formula	symmetry	system	method	activation energy for migration [eV]
barium zirconium tin oxide Ba4Zr3SnO12	Ibam, no. 72	V_O migration, ion charge: -2, path: the easiest	ML-HSE06 on a learned potential's paths	0.68
body-centered cubic molybdenum	-	V_Mo migration, path: the easiest	ML-r2SCAN on a learned potential's paths	1.42
barium zirconium hafnium oxide Ba4Zr3HfO12	I4mm, no. 107	V_Ba migration, ion charge: 2, path: the easiest	ML-HSE06 on a learned potential's paths	3.72
ZnSnO3	R-3	Zn migration by the interstitial mechanism, charge: 2, path: the easiest	ML-r2SCAN on a learned potential's paths	1.53
thallium mercury oxide Tl3HgO4	Pm-3m, no. 221	V_O migration, path: the easiest	ML-r2SCAN on a learned potential's paths	0.76
calcium titanium oxide	Pnma, no. 62	V_O migration, ion charge: -2, path: the easiest	ML-r2SCAN on a learned potential's paths	0.58
BaMgSn2Se6	P21/c	Sn migration by the vacancy mechanism, charge: 2, path: the easiest	ML-HSE06 on a learned potential's paths	0.88
FeO2	C2/c	O migration by the vacancy mechanism, charge: -2, path: the easiest	ML-HSE06 on a learned potential's paths	0.92
strontium iron oxide Sr2Fe2O5	Pnma, no. 62	V_Sr migration, ion charge: 2, path: the easiest	ML-r2SCAN on a learned potential's paths	1.79
cadmium indium tin oxide CdIn2SnO6	R3, no. 146	Cd_i migration, ion charge: 2, path: the easiest	ML-HSE06 on a learned potential's paths	1.05
Ca9Ge3N2	P-3m1, no. 164	V_N migration, path: the easiest	ML-r2SCAN on a learned potential's paths	2.29
Y3AgGeS7	P6_3, no. 173	Ag_i migration, ion charge: 1, path: the easiest	ML-HSE06 on a learned potential's paths	0.24